Read every value below as a machine-learned estimate of what the stated method would give, not as a calculation or measurement. Some random noise has been added.

The ML-estimated HSE06 number for the defect-pair binding energy (all species neutral, positive for attraction) of substitutional Zr on the W site in the first coordination shell of a single Be atom replacing W in bulk 2H-WS2 is 0.62 eV.
Question: For the 1NN complex of Br substituting for O with Cu substituting for In in In2O3, what is the neutral-pair binding energy (positive when the pair is more stable than its separate neutral parts) in ML-estimated HSE06? Answer: 2.97 eV.
For the pair binding strength (energy by which the neutral pair lies below its separate neutral constituents) for one Ag atom in an interstitial position trapped at an empty Te lattice site in zinc-blende ZnTe, the ML-estimated HSE06 value is about 1.9 eV.
Density functional theory with ML-estimated HSE06 puts the binding energy (drop in energy from two distant neutral defects to one neutral pair) for the nearest-neighbour configuration of a single Zn interstitial and the Sc_i defect in TiO2 (P42/mnm) at -0.78 eV.
We report the ML-estimated HSE06 pair binding energy (neutral charge states, negative if unbound) for Na at an interstitial site and one Ta atom in place of a host La atom in adjacent positions in the rhombohedral LaAlO3 lattice as 2.65 eV.
